# ML estimates for materials that may not exist

[ML-r2SCAN+U] FeNi₃P₆W₂O₂₄ [P31m, No. 157]: effective mass (holes) = 19.2 m_e